TiFeSb features an ML-estimated lattice contribution to the thermal conductivity of 53 W/(m K). TlTeI features an ML-estimated lattice contribution to the thermal conductivity of 1.14 W/(m K).